# Surrogate-model predictions for real and hypothetical materials (not first-principles results)

1. CsK2Rb2NaOs2O8 [P-1]: ML-DFT-r2SCAN formation energy per atom -1.51 eV per atom
2. AuSiP [R3m], (10-11) surface: ML-RPBE RPBE adsorption energy of H -0.21 eV
3. MgSSe (Se fraction 0.625)/In0.5625Al0.4375As0.4375P0.5625 interface, pseudomorphic on InP(110): ML-HSE06 with spin–orbit coupling (remark: this method failed a lab check) band offset VBM(first layer) − VBM(second layer) -1.66 eV
4. Ba3Co2W2O12 [P1]: ML-DFT-HSE06 estimated bandgap 2.81 eV
5. K2O [P3121]: ML-DFT-HSE06 estimated bandgap 2.82 eV
6. Ti3Al(0001)/Au(100): ML-r²SCAN+rVV10 (remark: this method failed a lab check) work of separation W_sep 4.09 J/m2
7. Sn2CoRh [P4/mmm]: ML-DFT-r2SCAN plasma energy 4.30 eV
8. Sc3Mn gate on amorphous SiO2: ML-DFT-r2SCAN (remark: a learned potential made the glass; this method failed a lab check) effective work function 3.32 eV
9. EuMn2S8 [Cm]: ML-DFT-HSE06 estimated bandgap 0.07 eV
10. amorphous Ge22As21Se57: ML-r²SCAN with HSE06's shift (remark: a learned potential made the glass; this method failed a lab check) estimated Tauc-plot optical bandgap 1.52 eV
11. Ba(110) deposited on Sr-ended SrHfO3(101): ML-r²SCAN+rVV10 (remark: this method failed a lab check) work of separation W_sep 0.88 J/m2
12. amorphous Sb6Zr85S9: ML-r²SCAN+rVV10 (remark: a learned potential made the glass) density 6.44 g/cm3